Approximate values from a learned model.

When a neutral Ca vacancy in Ca3SiGe (space group Fm-3m) (Ca-rich) is calculated with ML-r2SCAN, the defect formation energy is 1.80 eV.